Surrogate-model predictions

a MoGe$_2$(101)/ZrB$_2$(11-20) stack was studied in ML-r2SCAN+rVV10, where its work of interfacial separation equals 3.8 J/m2.
Within ML-r2SCAN+rVV10, a BiF$_3$(100)/MgCl$_2$(0001) stack is found to have a work of interfacial separation of 0.2 J/m2.
Within ML-r2SCAN+rVV10, Cmcm NbB(010) on Pnma LaScO3(100) (remark: this method failed a lab check: work of separation) is found to have a work of interfacial separation of 2.4 J/m2.
Pm-3m TmIn3(111) on Pm-3m ThTe(111) was studied in ML-r2SCAN+rVV10, where its work of interfacial separation equals 1.9 J/m2.
a Nb$_2$C(100)/Mo$_3$Te$_4$(10-11) stack was studied in ML-r2SCAN+rVV10, where its work of interfacial separation equals 2.3 J/m2.
Within ML-r2SCAN+rVV10, a LaPb$_3$(100)/Cu$_2$ZnSnS$_4$(100) stack (remark: this method failed a lab check: work of separation) is found to have a work of interfacial separation of 1.4 J/m2.
Within ML-r2SCAN+rVV10, Ta-ended TaB$_2$(0001) (aluminium diboride type) covered by Be(0001) (remark: this method has passed no lab check, and failed one on pairs that react) is found to have a work of separation (WoS) of 4.5 J/m2.
Within ML-r2SCAN+rVV10, a VNi$_3$(101)/KPrO$_2$(10-14) stack (remark: this method failed a lab check: work of separation) is found to have a work of interfacial separation of 1.3 J/m2.
Fm-3m LaS(100) on Fm-3m LiH(100) was studied in ML-r2SCAN+rVV10 (remark: this method failed a lab check: work of separation), where its work of interfacial separation equals 0.3 J/m2.
Within ML-r2SCAN+rVV10, a Li$_3$P(0001)/BeSe(100) stack is found to have a work of interfacial separation of 1.1 J/m2.
a Hf$_2$Ge(101)/RuB$_2$(110) stack was studied in ML-r2SCAN+rVV10, where its work of interfacial separation equals 3.5 J/m2.
Within ML-r2SCAN+rVV10, a SrTl(111)/Sr$_2$Ta$_2$O$_7$(010) stack (remark: this method failed a lab check: work of separation) is found to have a work of interfacial separation of 1 J/m2.
LiF(001) (rock salt type) covered by Zn(0001) was studied in ML-r2SCAN+rVV10 (remark: this method failed a lab check: a work of adhesion's change between two substrates), where its work of separation (WoS) equals 0.2 J/m2.
Sr-ended SrZrO$_3$(010) (orthorhombic perovskite type) covered by V(110) was studied in ML-r2SCAN+rVV10 (remark: this method failed a lab check: a work of adhesion's change between two substrates), where its work of separation (WoS) equals 1.5 J/m2.
I-42m Cu2ZnSiTe4(001) on Fm-3m BaO(100) was studied in ML-r2SCAN+rVV10, where its work of interfacial separation equals 0.6 J/m2.
a Ru(0001)/ScPd$_3$(111) stack was studied in ML-r2SCAN+rVV10, where its work of interfacial separation equals 4 J/m2.
a Cu(100)/BiInO$_3$(110) stack was studied in ML-r2SCAN+rVV10 (remark: this method failed a lab check: work of separation), where its work of interfacial separation equals 0.9 J/m2.
Within ML-r2SCAN+rVV10, a Hf(10-11)/Hf$_3$Te$_2$(001) stack is found to have a work of interfacial separation of 1.6 J/m2.
a Zr(10-11)/VN(100) stack was studied in ML-r2SCAN+rVV10, where its work of interfacial separation equals 3.5 J/m2.
Within ML-r2SCAN+rVV10, a Ge$_2$As$_2$Te$_5$(0001)/MgH$_2$(110) stack is found to have a work of interfacial separation of 0.2 J/m2.
a RuAl(100)/AlSb(110) stack was studied in ML-r2SCAN+rVV10 (remark: this method failed a lab check: work of separation), where its work of interfacial separation equals 3.8 J/m2.
an Ir(100)/SiO$_2$(001) [I-42d] stack was studied in ML-r2SCAN+rVV10 (remark: this method failed a lab check: work of separation), where its work of interfacial separation equals 2 J/m2.
Im-3m Cr(111) on I41/a BaWO4(101) was studied in ML-r2SCAN+rVV10 (remark: this method failed a lab check: work of separation), where its work of interfacial separation equals 0.8 J/m2.
Within ML-r2SCAN+rVV10, Sn-ended Ti$_2$SnC(0001) (211 MAX type) covered by Ca(001) (remark: this method has passed no lab check, and failed one on pairs that react) is found to have a work of separation (WoS) of 2.2 J/m2.